Calculated results with some random noise added

compound  symmetry  system  functional  remark  result
Al  Fm-3m  Zr migration by the vacancy mechanism, fcc, on Al's site, paired with a vacancy of Al  approximate r2SCAN  -  migration barrier in all three dimensions 1.63 eV
wurtzite GaN  -  P–As complex (P_N–As_N)  approximate HSE06  -  (1+/0) donor level above the valence band 1.14 eV
beta-Si3N4  P63/m  Mg on Si's site next to Si on N's site  approximate HSE06  -  complex binding energy (Mg_Si[2−] + Si_N[1−] ⇌ (Mg_Si–Si_N)[3−], positive means attraction) -1.43 eV
monoclinic ZrO2  P21/c  La on Zr's site next to Sr on Zr's site  approximate HSE06  the host may rearrange around La_Zr–Sr_Zr(0); the host may rearrange around La_Zr–Sr_Zr(-1)  (0/1−) acceptor level below the conduction band 4.59 eV
HfO₂  Pca2₁  Sc–N complex (Sc_Hf–N_O)  approximate HSE06  -  complex binding energy (N_O[3+] + Sc_Hf[1−] ⇌ (N_O–Sc_Hf)[2+], positive means attraction) 1.07 eV
C  Fd-3m  Si on C's site next to Si on C's site  approximate HSE06  -  (0/2−) transition level above the valence band 5.24 eV
4H-SiC  P63mc  N on C's site next to interstitial F  approximate HSE06  -  complex binding energy (N_C[1+] + Fᵢ[1−] ⇌ (N_C–Fᵢ)[0], positive means attraction) 0.67 eV
InGaZnO4  P2/m  Mg on Zn's site next to interstitial F, an ordered alloy  approximate HSE06  Mg_Zn–F_i can rearrange into a lower defect; F_i can rearrange into a lower defect  complex binding energy (Mg_Zn[0] + Fᵢ[2+] ⇌ (Mg_Zn–Fᵢ)[2+], positive means attraction) 0.81 eV
diamond-cubic Ge  -  Sn–Ga complex (Sn_Ge–Ga_Ge)  approximate HSE06  -  complex binding energy (Ga_Ge[1−] + Sn_Ge[0] ⇌ (Ga_Ge–Sn_Ge)[1−], positive means attraction) 0.25 eV
tetragonal rutile SnO₂  -  In–Al complex (In_Sn–Al_Sn)  approximate HSE06  Al_Sn–In_Sn(+2) can rearrange into a lower defect; the host may rearrange around Al_Sn–In_Sn(+2); the host may rearrange around Al_Sn–In_Sn(+1)  (2+/1+) double donor level above the valence band 0.09 eV
zincblende Si₀.₅Ge₀.₅  -  P–P complex (P_Ge–P_Ge), ordered mixed crystal  approximate HSE06  P_Ge–P_Ge(0) can rearrange into a lower defect; P_Ge–P_Ge can rearrange into a lower defect  complex binding energy (neutral defects, positive means attraction) 0.15 eV
rutile GeO₂  -  N–Ga complex (N_O–Ga_Ge)  approximate HSE06  Ga_Ge–N_O(+3) has rearranged away from the named sites; the host may rearrange around N_O(+4)  complex binding energy (Ga_Ge[1−] + N_O[4+] ⇌ (Ga_Ge–N_O)[3+], positive means attraction) 3.44 eV
α-Al₂O₃  R-3c  Mg–Mg complex (Mg_Al–Mg_Al)  approximate HSE06  the host may rearrange around Mg_Al–Mg_Al(+2)  (2+/1+) double donor level above the valence band 0.07 eV
diamond cubic Si  Fd-3m  P on Si's site next to Sb on Si's site  approximate HSE06  -  (1+/0) donor level above the valence band 1.09 eV
MgO  Fm-3m  H–N complex (Hᵢ–N_O)  approximate HSE06  N_O–H_i(+4) may not be converged  complex binding energy (N_O[3+] + Hᵢ[1+] ⇌ (N_O–Hᵢ)[4+], positive means attraction) -0.52 eV
cubic In₂O₃  -  Ti–Mg complex (Ti_In–Mg_In)  approximate HSE06  -  complex binding energy (Mg_In[1−] + Ti_In[1+] ⇌ (Mg_In–Ti_In)[0], positive means attraction) 0.46 eV
bixbyite Y₂O₃  -  H–vacancy complex (Hᵢ–V_O)  approximate HSE06  the atom fills the vacancy  (1+/1−) transition level above the valence band 5.07 eV